Learned estimates of DFT results for real and hypothetical materials.

According to ML-DFT-r2SCAN, CaNi4Pt5Se13 (space group C2/m) has an interband ε2 (1.25 eV) of 18.
According to ML-DFT-r2SCAN, Sc5NiMn4 (space group P4/mmm) has an interband ε2 (1.25 eV) of 19.
According to ML-DFT-r2SCAN, Ba2Co6As5 (space group I4/mmm) has an interband ε2 (1.25 eV) of 21.
At the ML-DFT-r2SCAN level, Zr2Ni (space group I4/mmm) shows an interband ε2 (1.25 eV) of 35.